Surrogate-model predictions

Crystal; Theory; Remark; Interfacial work of separation [J/m²]
TiAl₃(112)/MgI₂(0001) interface; estimated r2SCAN+rVV10; this method failed a lab check: work of separation; 0.29
I4/mmm NbPd3(112) on I4/mmm In(001); estimated r2SCAN+rVV10; -; 2.48
HfSi(001)/hexagonal CdS(11-20) interface; estimated r2SCAN+rVV10; this method failed a lab check: work of separation; 1.14
Pm-3m NdCd(110) on Ama2 Sr2SnS4(100); estimated r2SCAN+rVV10; this method failed a lab check: work of separation; 1.41
Fe(100)/ZnGa₂S₄(100) interface; estimated r2SCAN+rVV10; this method failed a lab check: work of separation; 1.39
TbTe(100)/Zr₅Te₆(10-11) interface; estimated r2SCAN+rVV10; -; 0.56
Ta(110) on O-ended PtCoO2(01−11) (delafossite structure); estimated r2SCAN+rVV10; this method has passed no lab check, and failed one on pairs that react; 4.49
hexagonal Co(0001)/Ba₂TiO₄(001) interface; estimated r2SCAN+rVV10; this method failed a lab check: work of separation; 0.77
P4/mmm MnGa(001) on P63/mmc Tl(10-10); estimated r2SCAN+rVV10; -; 1.87
Cr(110) in contact with WC-terminated W₂C(110) (ζ-Fe2N structure); estimated r2SCAN+rVV10; this method has passed no lab check, and failed one on pairs that react; 4.47
P63/mmc Ti2GaN(0001) on Fm-3m K2Pt(110); estimated r2SCAN+rVV10; this method failed a lab check: work of separation; 1.98
Fm-3m Co(110) on P6/mmm LaGa2(10-11); estimated r2SCAN+rVV10; -; 2.92
LaCu₂(10-10)/CoSi₂(110) interface; estimated r2SCAN+rVV10; -; 3.14
TiCoSb(110)/BeSe(110) interface; estimated r2SCAN+rVV10; -; 0.95
I4/mcm Mo5Si3(101) on Imm2 Cu2SnTe3(121); estimated r2SCAN+rVV10; -; 2.75
VRh₃(111)/TbHg(111) interface; estimated r2SCAN+rVV10; -; 3.45
YAg(111)/Mg₂Ge(110) interface; estimated r2SCAN+rVV10; this method failed a lab check: work of separation; 1.89
I4/mmm Gd2BiO2(103) on Cmcm V2B3(010); estimated r2SCAN+rVV10; -; 2.4
Pm-3m KZnF3(110) on P21/c Ba3As14(010); estimated r2SCAN+rVV10; -; 0.68
V₃Si(110)/ZrIr₃(100) interface; estimated r2SCAN+rVV10; -; 6.3
IrGe(001)/Cu₆Sn₅(001) interface; estimated r2SCAN+rVV10; -; 2.63
Bi(0001) in contact with GeO₂(101) (rutile structure); estimated r2SCAN+rVV10; this method failed a lab check: a work of adhesion's change between two substrates; 0.48
PdSe₂(001)/ZnAl₂O₄(100) interface; estimated r2SCAN+rVV10; -; 0.62
Pmmn TaNi3(010) on F-43m AlSb(110); estimated r2SCAN+rVV10; this method failed a lab check: work of separation; 3.05
P21/c Pt5Se4(001) on Cmcm Zr3AlN(010); estimated r2SCAN+rVV10; -; 3.52
R-3m HgIn(11-20) on Pbcn FeAl3Si2(100); estimated r2SCAN+rVV10; -; 1.31
NbPd₃(112)/YCu₅(10-10) interface; estimated r2SCAN+rVV10; -; 3.32
NiGe(101)/Ac(100) interface; estimated r2SCAN+rVV10; -; 2.7
YB₄(100)/TaSi₂(10-11) interface; estimated r2SCAN+rVV10; -; 2.45
ThN(111)/ZnO(0001)A interface; estimated r2SCAN+rVV10; this method failed a lab check: work of separation; 5.12
CoPt(101)/ErAs(100) interface; estimated r2SCAN+rVV10; -; 2.39
Ir(100)/Ni₂Si(101) interface; estimated r2SCAN+rVV10; -; 4.98